RbSc2Ga15Ni (space group P4/mmm)
functional: ML-r²SCAN
predicted bandgap energy: 0.00 eV

Al55W25Ni20 glass
functional: ML-r²SCAN
remark: a learned potential made the glass; the modulus is about 15% above a fully relaxed glass's
elastic modulus: 156 GPa